Estimated by a model fitted to DFT

Within ML-estimated hybrid DFT (HSE06), a C atom occupying an O lattice site adjacent to a W atom occupying a Hf lattice site (C_O–W_Hf) in monoclinic HfO₂ is found to have a binding energy (positive if they attract) (C_O(+6) + W_Hf(+2) → C_O–W_Hf(+8)) of -2.31 eV.